Neither calculated nor measured, every value below is a machine-learned model's estimate of what the named method would find. Some random noise has been added.

For CuAu(101) in contact with Ta₂C(01-11) across an interface containing 11.5 atoms of F per square nanometre (remark: this method has passed no lab check, and failed one on pairs that react), we find the surrogate r²SCAN+rVV10 work of separation to be 0.3 J/m^2.
If surrogate r2SCAN meta-GGA is used for the W(110)-on-RhSi(001) interface carrying C at 0.33 monolayer coverage (remark: not checked against measurements), the resulting relaxed separation energy per unit area is 2.7 J/m^2.
When a film of Rh(001) on O-terminated PdCoO₂(0001) with 0.45 ML of B at the interface (remark: not checked against measurements) is treated with surrogate r2SCAN meta-GGA, the interfacial work of separation (both surfaces relaxed, impurity retained by the one that binds it more strongly) is about 2.3 J/m^2.
For a system consisting of Bi(0001) in contact with MoN-terminated MoN(11-20) across an interface containing 1.3e15 B atoms per square centimetre (remark: not checked against measurements), the surrogate r2SCAN meta-GGA interfacial work of separation is about 0.4 J/m^2.
The interfacial work of separation obtained with surrogate r2SCAN meta-GGA for In(101)/tungsten carbide-type TaN(10-10) with H at 10.7 atoms per nm² between film and substrate (remark: not checked against measurements) is about 0.1 J/m^2.
With the surrogate r²SCAN+rVV10 functional, the work of separation (relaxed separated slabs minus the joined interface, per unit area, with the impurity on its preferred side) for the Rh(001)/SnO₂(110) boundary decorated with 9.3e14 N atoms per square centimetre (remark: this method failed a lab check: a work of adhesion's change between two substrates) works out to about 0.9 J/m^2.
Within surrogate r2SCAN meta-GGA, the interfacial work of separation (both surfaces relaxed, impurity retained by the one that binds it more strongly) for RuAl(110) bonded to CaF₂(110) with N impurities at 2.4e14 cm⁻² in between (remark: not checked against measurements) comes to about 0.6 J/m^2.
In this work, the relaxed work of separation (impurity left on the energetically preferred surface) for the Pt(111)/B-terminated TiB₂(0001) interface after the addition of Zr at 0.56 monolayer coverage (remark: this method has passed no lab check, and failed one on pairs that react) at the surrogate r²SCAN+rVV10 level is about 5.31 J/m^2.
Entry for Li₃PO₄(110) coated with Co(0001), with 0.38 ML of F at the boundary (remark: not checked against measurements): surrogate r2SCAN meta-GGA relaxed separation energy per unit area = 0.28 J/m^2.
The table lists the surrogate r2SCAN meta-GGA relaxed film-substrate work of separation for Ag(111) bonded to Ta₂O₅(100) with 3.7 S atoms per square nanometre in between (remark: not checked against measurements) as about 0.31 J/m^2.
The surrogate r²SCAN+rVV10 number for the relaxed work of separation (cost per unit area of detaching the film, with the impurity on the more favourable face) of the In(101)/MoSi-terminated Mo₃Si(001) interface with B at a dose of 1.3e15 cm^-2 (remark: this method has passed no lab check, and failed one on pairs that react) is 1.22 J/m^2.
The surrogate r2SCAN meta-GGA data give the impurity-modified work of separation for the In(101)/TeO₂(101) junction incorporating 11.6 P atoms per square nanometre (remark: not checked against measurements) as 0.33 J/m^2.
Surrogate r2SCAN meta-GGA predicts the relaxed work of separation for Cr(110) on VC(001) with 10.4 Cl atoms per square nanometre trapped beneath the film (remark: not checked against measurements) to be about 0.1 J/m^2.
The surrogate r2SCAN meta-GGA number for the interfacial work of separation of the W(110)/Sr-terminated SrVO₃(001) junction incorporating N at 1/3 monolayer coverage (remark: not checked against measurements) is 0.51 J/m^2.
According to surrogate r²SCAN+rVV10, the work of separation after relaxation for the Ag(111)/Si₂N₂O(010) interface with O at a dose of 1.3e15 cm^-2 (remark: this method failed its lab check) equals 1.98 J/m^2.
